Surrogate-model predictions

Ir2P(110)/MgGeP2(100) junction by ML-estimated r2SCAN+rVV10 (remark: this method failed a lab check: work of separation) => ideal work of separation 2.48 J m-2
CuAl2(110)/Pd(111) junction by ML-estimated r2SCAN+rVV10 => ideal work of separation 4.75 J m-2